Surrogate-model predictions (not calculations):

crystal; functional; remark; dielectric constant κ (static)
amorphous Ni78Y15Si7 oxide; ML-r2SCAN meta-GGA; a learned potential made the glass; 13.0
non-crystalline SiO2–BaO–Na2O (80 mol% SiO2, 14.7 mol% BaO, 5.3 mol% Na2O); ML-r2SCAN meta-GGA; a learned potential made the glass; 6.04
non-crystalline In21Ge19S60 (at.%); ML-r2SCAN meta-GGA; a learned potential made the glass; 13.2
non-crystalline Ge19Si20Se13S48 (at.%); ML-r2SCAN meta-GGA; a learned potential made the glass; 7.7
amorphous Si66Al17B10Ge7 oxide; ML-r2SCAN meta-GGA; a learned potential made the glass; 4.25
amorphous B72Ni15Si13 oxide; ML-r2SCAN meta-GGA; a learned potential made the glass; 4.17
non-crystalline SrO–SiO2–TeO2–K2O (37.5 mol% SrO, 35.4 mol% SiO2, 22.9 mol% TeO2, 4.2 mol% K2O); ML-r2SCAN meta-GGA; a learned potential made the glass; 10.2
non-crystalline Ir37Te63 (at.%); ML-r2SCAN meta-GGA; a learned potential made the glass; 20.5